A fitted model's guesses (not simulated directly):

formula & method & remark & electron barrier from the first layer into the second [eV] \\
\hline
SrTiO3/SrZr0.5Sn0.5O3 on LaInO3(001) & an ML model of a dielectric-dependent hybrid + spin-orbit coupling & this method failed a lab check & 2.4 \\
CaSnO₃/La₀.₅Y₀.₅ScO₃ (substrate: LaLuO₃(001)) & an ML model of a dielectric-dependent hybrid + spin-orbit coupling & this method failed a lab check & 2.6 \\
β-Ga2O3/β-Al1.25Ga0.75O3 on β-Al1.5In0.25Ga0.25O3(−201) & an ML model of a dielectric-dependent hybrid + spin-orbit coupling & this method failed a lab check & 1.1 \\
Sr₀.₅Pb₀.₅TiO₃/KNb₀.₇₅Sb₀.₂₅O₃ (substrate: KNbO₃(001)) & an ML model of a dielectric-dependent hybrid + spin-orbit coupling & this method failed a lab check & -0.5 \\